AuPt$_5$ (131) (Cmmm, orthorhombic)
functional: ML-r²SCAN
energy of hydrogen adsorption with the regularized-restored SCAN (r²SCAN) functional: -0.61 eV